Estimates for ideal, clean interfaces

Q: What does ML-r2SCAN+rVV10 give for the magnesium antimonide (0001)/ditellurium pentoxide (100) interface?
A: The work of separation is 3 J/m².

Q: What does ML-r2SCAN+rVV10 give for the palladium ditelluride (0001)/yttrium dihydride (111) interface?
A: The work of separation is 1.6 J/m².

Q: What does ML-r2SCAN+rVV10 give for the diplatinum silicide (112)/triiron silicide (110) interface?
A: The work of separation is 4.1 J/m².

Task: estimate the ML-r2SCAN+rVV10 result for the cesium(100)/holmium monosulfide (100) interface.
Answer: work of separation 0.5 J/m²

Task: estimate the ML-r2SCAN+rVV10 result for P-6m2 GaSe(0001) on C2/c MgGeO3(11-1).
Answer: work of separation 0.4 J/m²

Q: What does ML-r2SCAN+rVV10 give for aluminum(001) on orthorhombic perovskite-type lanthanum gallate (120) (remark: this method failed a lab check: a work of adhesion's change between two substrates)?
A: The work of separation is 1.3 J/m².

Task: estimate the ML-r2SCAN+rVV10 result for the TbMg(100)/thorium monophosphide (100) interface.
Answer: work of separation 1.9 J/m²

Task: estimate the ML-r2SCAN+rVV10 result for the NdHg(100)/barium selenide (100) interface (remark: this method failed a lab check: work of separation).
Answer: work of separation 0.9 J/m²

Task: estimate the ML-r2SCAN+rVV10 result for P63/mmc TaS2(0001) on I-4 Cu2ZnGeTe4(100) (remark: this method failed a lab check: work of separation).
Answer: work of separation 0.2 J/m²

Q: What does ML-r2SCAN+rVV10 give for I41md TaP(101) on P42/mnm RuO2(110)?
A: The work of separation is 2.9 J/m².

Task: estimate the ML-r2SCAN+rVV10 result for Pnma ZrPtGe(001) on P6222 NbGe2(10-10).
Answer: work of separation 2.8 J/m²

Q: What does ML-r2SCAN+rVV10 give for the SrGd2O4(001)/praseodymium oxysulfide (0001) interface?
A: The work of separation is 1.1 J/m².